{"formula": "a-Sn0.55W0.24Ga0.21O2.14", "xc": "ML-r²SCAN", "remark": "a learned potential made the glass", "ε(0)": 13.1}
{"formula": "a-As0.15Sb0.13Se0.72", "xc": "ML-r2SCAN with HSE06's shift", "remark": "a learned potential made the glass; this method failed a lab check", "predicted Tauc band gap [eV]": 1.30}